| crystal | space group | functional | Drude plasma frequency [eV] |
|---|---|---|---|
| Nb4Sn13RhAu6 | Fmm2 | ML-DFT (r2SCAN) | 2.5 |